Machine-learning estimates, not calculations

crystal; theory; remark; work of separation per unit area [J/m2]
film of hexagonal PtSn(10-11) on trigonal Co2AlSi2(0001); ML-r2SCAN+rVV10; -; 2.74
film of 3C-Ag(100) on cubic ErSb(100); ML-r2SCAN+rVV10; -; 1.41
film of orthorhombic IrSi(101) on cubic Xe(111); ML-r2SCAN+rVV10; this method failed a lab check: work of separation; 0.26